{"compound": "NiCoSnS4", "space_group": "P3m1", "method": "ML-r2SCAN+rVV10", "plasmonic FOM (−Re ε/Im ε) at 633 nm": 0.00}
{"compound": "R-3m CdCl2(0001) on top of P6_3mc GaN(10-10)", "method": "ML-r2SCAN+rVV10 with HSE06 band edges", "conduction band lineup (CdCl2 measured from GaN) [eV]": -0.91}
{"compound": "Ag2HgSiTe2S2", "space_group": "C2", "system": "(100) face", "method": "ML-r²SCAN", "predicted surface bandgap E_g [eV]": 0.69}
{"compound": "Na5Sb(PO4)2F2", "space_group": "P-3", "method": "ML-r²SCAN", "bandgap pressure coefficient α_P [meV/GPa]": 33}
{"compound": "HoRhGa", "space_group": "P-4c2", "method": "ML-r²SCAN", "ρλ along the most favorable axis [×10⁻¹⁶ Ω m²]": 13.2}
{"compound": "Sm3Y14Zr7Ni14Ir", "space_group": "I4mm", "method": "ML-r²SCAN", "minimum unscreened plasma energy over polarizations [eV]": 1.68}
{"compound": "La9ZrAlSi4", "space_group": "R-3m", "method": "ML-r²SCAN", "⟨ε_2^inter⟩ (800–2500 nm)": 39.8}
{"compound": "Ca3ZnIn3Ge2", "space_group": "P2/m", "method": "ML-r²SCAN", "reflectivity at the bottom of the spectral dip [%]": 56.2}